Predictions of a model fitted to DFT for real and hypothetical materials (not simulated directly)

Calculations on Be3Y on amorphous Al2O3 with ML-DFT-r2SCAN (remark: a learned potential made the glass; this method failed a lab check) yield an effective work function of 3.41 eV. With ML-DFT-r2SCAN, we obtain for crystalline Pt3Tc deposited on a-Al2O3 (remark: a learned potential made the glass; this method failed a lab check) an effective work function of 5.32 eV. Calculations on Ti3Ru deposited on a-HfSiO4 with ML-DFT-r2SCAN (remark: a learned potential made the glass; this method failed a lab check) yield an effective work function of 3.96 eV. Calculations on Ta3Y on amorphous HfO2 with ML-DFT-r2SCAN (remark: a learned potential made the glass; this method failed a lab check) yield an effective work function of 3.35 eV.